* Ge2SnAs3 (space group C2/m), C on As's site, in the growth that favours it most: ML-r2SCAN+rVV10 with HSE06 band edges (remark: further charges may be stable) formation energy with Fermi level at valence band top (charge 0) 2.74 eV
* AuAgLiCsSe2 (space group P-1, no. 2), Cl-on-Se substitution, in the growth limit that most favours this defect: ML-r2SCAN+rVV10 with HSE06 band edges (remark: further charges may be stable) formation energy with Fermi level at valence band top (charge 0) 2.12 eV
* zinc indium selenide (Zn3In2Se6) (space group R3, no. 146), Mg-on-In substitution, in the growth limit that most favours this defect: ML-r2SCAN+rVV10 with HSE06 band edges (remark: further charges may be stable) formation energy with Fermi level at valence band top (charge 0) 1.10 eV
* cesium sodium telluride (CsNaTe) (space group P4/nmm, no. 129), Sr-on-Na substitution, in the growth limit that most favours this defect: ML-r2SCAN+rVV10 with HSE06 band edges (remark: further charges may be stable) formation energy with Fermi level at valence band top (charge 0) 1.20 eV
* ZnSb2O6 (space group P42/mnm, no. 136), Al-on-Zn substitution, in the growth limit that most favours this defect: ML-r2SCAN with HSE06 band edges (remark: further charges may be stable) formation energy with Fermi level at valence band top (charge 0) 0.11 eV
* indium aluminum antimonide (In2AlSb3) (space group I-4m2, no. 119), Ge-on-Al substitution, in the growth limit that most favours this defect: ML-r2SCAN+rVV10 with HSE06 band edges (remark: further charges may be stable) formation energy with Fermi level at valence band top (charge 0) 1.05 eV
* Sb2Y4O11 (space group C2/c), Zr on O's site, in the growth that favours it most: ML-r2SCAN with HSE06 band edges (remark: further charges may be stable) formation energy with Fermi level at valence band top (charge 0) 6.44 eV
* Al27Si3As26N5 (space group C2, no. 5), Al vacancy defect, in the growth limit that most favours this defect: ML-r2SCAN with HSE06 band edges (remark: further charges may be stable) formation energy with Fermi level at valence band top (charge 0) 4.17 eV
* barium bismuth oxide (BaBi2O4) (space group P21/m, no. 11), Bi vacancy defect, in the growth limit that most favours this defect: ML-r2SCAN with HSE06 band edges (remark: further charges may be stable) formation energy with Fermi level at valence band top (charge 0) 3.27 eV
* MgCdZn2Te4 (space group I-42m), Al on Mg's site, in the growth that favours it most: ML-r2SCAN+rVV10 with HSE06 band edges (remark: further charges may be stable) formation energy with Fermi level at valence band top (charge 0) 1.14 eV
* Ba3P2O8 (space group R-3m, no. 166), H at an interstitial site, in the growth limit that most favours this defect: ML-r2SCAN with HSE06 band edges (remark: further charges may be stable) formation energy with Fermi level at valence band top (charge 0) 3.32 eV
* SrZnAsF (space group P4/nmm), Li on Zn's site, in the growth that favours it most: ML-r2SCAN with HSE06 band edges (remark: further charges may be stable) formation energy with Fermi level at valence band top (charge 0) 0.20 eV